| formula | method | remark | effective work function [eV] |
|---|---|---|---|
| film of Pb₃Ti on HfO₂ | ML-DFT-r2SCAN | a learned potential made the glass; this method failed a lab check | 3.83 |
| film of crystalline MoTaC₂ on ZrO₂, with 2 interfacial O atoms per nm² | ML-DFT-r2SCAN | a learned potential made the glass; this method failed a lab check | 4.72 |
| film of crystalline Ta₃SnC₄ on HfO₂, with 4.5 interfacial O atoms per nm² | ML-DFT-r2SCAN | a learned potential made the glass; this method failed a lab check | 4.06 |
| film of crystalline W₃Nb on ZrO₂, with 2 interfacial O atoms per nm² | ML-DFT-r2SCAN | a learned potential made the glass; this method failed a lab check | 3.95 |
| Bi3Nb on amorphous Al2O3 with 7 O/nm² between them | ML-DFT-r2SCAN | a learned potential made the glass; this method failed a lab check | 5.02 |
| film of crystalline AlTiN₂ on Al₂O₃, with 4.5 interfacial O atoms per nm² | ML-DFT-r2SCAN | a learned potential made the glass; this method failed a lab check | 5.17 |
| film of Cu₃Hf on SiO₂ | ML-DFT-r2SCAN | a learned potential made the glass; this method failed a lab check | 4.00 |
| film of Pb₃Ni on ZrO₂ | ML-DFT-r2SCAN | a learned potential made the glass; this method failed a lab check | 4.17 |